Calculated results with some random noise added

bixbyite In₂O₃ [Ia3̄, No. 206], defect pair of a Zn-on-In substitution and a Sn-on-In substitution (ZnIn–SnIn) / approximate HSE06 hybrid DFT / pair binding energy for neutral defects (> 0 is attractive): 2.68 eV
CuAu-type In₀.₅Ga₀.₅As, defect pair of a H interstitial defect and a C-on-As substitution (Hᵢ–C_As), alloy with ordered site occupancy / approximate HSE06 hybrid DFT / pair binding energy for Fermi level in the middle of the gap (> 0 is attractive): 1.54 eV
C-type Sc₂O₃, N-on-O substitution (NO) / approximate HSE06 hybrid DFT / (+4/+2) defect level above the top of the valence band: 1.34 eV
4H-SiC [P63mc], O on C's site next to P on C's site / approximate HSE06 hybrid DFT / pair binding energy for Fermi level in the middle of the gap (> 0 is attractive): -0.56 eV
theta-Al₂O₃ [C2/m, No. 12], defect pair of an Al vacancy and a N-on-O substitution (VAl–NO) / approximate HSE06 hybrid DFT (remark: N_O–v_Al can rearrange into a lower defect) / pair binding energy for neutral defects (> 0 is attractive): 3.33 eV
wurtzite GaN, defect pair of a Be-on-Ga substitution and a B-on-Ga substitution (BeGa–BGa) / approximate HSE06 hybrid DFT / pair binding energy for Fermi level at the valence band maximum (> 0 is attractive): 0.33 eV
2H-AlN, defect pair of an Al vacancy and a Hf-on-Al substitution (VAl–HfAl) / approximate HSE06 hybrid DFT / (−1/−2) defect level above the top of the valence band: 1.99 eV
monoclinic ZrO₂, defect pair of a F interstitial defect and a Nb-on-Zr substitution (Fᵢ–Nb_Zr) / approximate HSE06 hybrid DFT (remark: Nb_Zr–F_i(+2) can rearrange into a lower defect; Nb_Zr–F_i(+2) is lower with its parts further apart; Nb_Zr–F_i can rearrange into a lower defect; the host may rearrange around Nb_Zr–F_i(+2); F_i(+1) can rearrange into a lower defect; F_i can rearrange into a lower defect) / pair binding energy for Nb_Zr⁺¹ + Fᵢ⁺¹ -> (Nb_Zr–Fᵢ)⁺² (> 0 is attractive): 0.01 eV
diamond-cubic Ge [Fd3̄m, No. 227], defect pair of an O interstitial defect and C on a lattice site (Oᵢ–C_Ge) / approximate HSE06 hybrid DFT / pair binding energy for Fermi level at the valence band maximum (> 0 is attractive): 0.25 eV
zinc blende AlAs, Zr–vacancy pair moving on the Al sublattice, 2- charge state / approximate r2SCAN meta-GGA / E_mig for 3D diffusion: 1.72 eV
2H-WS₂, defect pair of a Nb-on-W substitution and a N-on-S substitution (NbW–NS) / approximate HSE06 hybrid DFT / pair binding energy for neutral defects (> 0 is attractive): 0.16 eV
alpha-quartz SiO2 [P3221], N on O's site next to P on Si's site / approximate HSE06 hybrid DFT / (+1/0) defect level above the top of the valence band: 1.74 eV
β-Si3N4 [P63/m], C on N's site next to Mg on Si's site / approximate HSE06 hybrid DFT (remark: C_N–Mg_Si can rearrange into a lower defect) / pair binding energy for C_N⁰ + Mg_Si⁻¹ -> (C_N–Mg_Si)⁻¹ (> 0 is attractive): 0.61 eV
β-Ga₂O₃ [C2/m, No. 12], defect pair of a Sn-on-Ga substitution and an Al-on-Ga substitution (SnGa–AlGa) / approximate HSE06 hybrid DFT / pair binding energy for Fermi level at the conduction band minimum (> 0 is attractive): 0.02 eV
zinc-blende GaP [F-43m], Zn on Ga's site next to Zn on Ga's site / approximate HSE06 hybrid DFT / pair binding energy for Zn_Ga⁻¹ + Zn_Ga⁻¹ + h⁺ -> (Zn_Ga–Zn_Ga)⁻¹ (> 0 is attractive): 0.12 eV
wurtzite ZnO, Al–vacancy pair moving on the Zn sublattice, 1- charge state / approximate r2SCAN meta-GGA / (0 0 1) in-plane migration barrier: 2.41 eV
hexagonal La2O3 [P-3m1], N on O's site next to a vacancy of O / approximate HSE06 hybrid DFT (remark: a level of N_O–v_O may be missing) / (−1/−2) defect level above the top of the valence band: 4.82 eV
orthorhombic Si₂N₂O, Ga diffusing interstitially, 1+ charge state / approximate HSE06 hybrid DFT / ΔE_m ([0 0 1] direction): 0.56 eV
diamond (C), defect pair of Sn on a lattice site and Si on a lattice site (SnC–SiC) / approximate HSE06 hybrid DFT / pair binding energy for Si_C⁰ + Sn_C⁰ + h⁺ -> (Si_C–Sn_C)⁺¹ (> 0 is attractive): -2.39 eV
monoclinic HfO₂, defect pair of an O vacancy and an O vacancy (VO–VO) / approximate HSE06 hybrid DFT / pair binding energy for Fermi level at the host's own trapped hole's level (> 0 is attractive): -0.86 eV
rutile TiO₂, Pt diffusing interstitially, 2+ charge state / approximate HSE06 hybrid DFT / ΔE_m ([0 0 1] direction): 1.32 eV
diamond cubic Si, defect pair of a H interstitial defect and Pt on a lattice site (Hᵢ–Pt_Si) / approximate HSE06 hybrid DFT / pair binding energy for Fermi level at the valence band maximum (> 0 is attractive): 0.95 eV
bcc Ta, Cu–vacancy pair moving on the Ta sublattice / approximate r2SCAN meta-GGA / E_mig for 3D diffusion: 1.21 eV
tetragonal SrTiO3 [I4/mcm], F on O's site next to Mg on Ti's site / approximate HSE06 hybrid DFT (remark: sensitive to the host's soft mode; the perfect host can distort, which the reference lacks) / pair binding energy for Fermi level in the middle of the gap (> 0 is attractive): 0.1 eV
ZnS [F-43m], Sn migration by the vacancy mechanism, zinc-blende, on Zn's site, paired with a vacancy of Zn, charge 0 / approximate r2SCAN meta-GGA / E_mig for 3D diffusion: 1.69 eV
rock salt TiC, B–vacancy pair moving on the C sublattice / approximate r2SCAN meta-GGA / E_mig for 3D diffusion: 2.66 eV
zinc blende InP [F4̄3m, No. 216], defect pair of antisite P on the In sublattice and antisite P on the In sublattice (PIn–PIn) / approximate HSE06 hybrid DFT / pair binding energy for Fermi level in the middle of the gap (> 0 is attractive): 0.05 eV
B1 MgO, defect pair of a Ti-on-Mg substitution and an Al-on-Mg substitution (TiMg–AlMg) / approximate HSE06 hybrid DFT / pair binding energy for Fermi level at the valence band maximum (> 0 is attractive): -0.72 eV
cubic BAs [F-43m], As on B's site next to C on As's site / approximate HSE06 hybrid DFT (remark: As_B–C_As(+1) can rearrange into a lower defect; As_B–C_As(0) can rearrange into a lower defect; As_B–C_As can rearrange into a lower defect) / (+1/0) defect level above the top of the valence band: 0.88 eV
InGaZnO₄ [P2/m, No. 10], defect pair of a Ga vacancy and a Hf-on-In substitution (VGa–HfIn), alloy with ordered site occupancy / approximate HSE06 hybrid DFT (remark: Hf_In–v_Ga can rearrange into a lower defect; v_Ga can rearrange into a lower defect) / pair binding energy for Hf_In⁺¹ + V_Ga⁻³ -> (Hf_In–V_Ga)⁻² (> 0 is attractive): 1.42 eV
HfZrO4 [Pc], Sc on Hf's site next to Ti on Hf's site, an ordered alloy / approximate HSE06 hybrid DFT / (−1/−2) defect level below the bottom of the conduction band: 1.91 eV
cubic GaAs, defect pair of a Te-on-As substitution and a Te-on-As substitution (TeAs–TeAs) / approximate HSE06 hybrid DFT / pair binding energy for Te_As⁺¹ + Te_As⁺¹ -> (Te_As–Te_As)⁺² (> 0 is attractive): -0.79 eV